Compound, Space group, System, Method, Remark, Result
C6H18O8P2Sr, C2/c, -, ML-r2SCAN+rVV10, -, me* 0.90 m_e
Bi2CaO4, C2/c, "La-for-Ca substitution (La_Ca), in the growth environment that most promotes this defect", ML-r2SCAN with HSE06 band edges, further charges may be stable, ΔHf (EF = E_VBM + Eg/2) -0.40 eV
Tl5Cd3Se2I3Br, Pnnm, -, ML-r2SCAN+rVV10, -, me* 0.33 m_e
monolayer SnS2 on a Cu3Au(111) electrode, -, -, ML-r2SCAN+rVV10, -, unrelaxed work of separation W_sep 1.33 J/m2